Surrogate-model predictions

* m-HfO2, substitutional C impurity at the O site complexed with the vanadium interstitial: surrogate HSE06 binding energy (energy cost of separating the pair) for C_{O}⁻¹ + vanadium_{i}⁺² → (C_{O}–vanadium_{i})⁺¹ 2.75 eV